Properties predicted by machine learning for materials that may not exist.

compound	symmetry	method	compression modulus [GPa]
Ba6F3N2Sb	P21	ML-r²SCAN+rVV10	41.4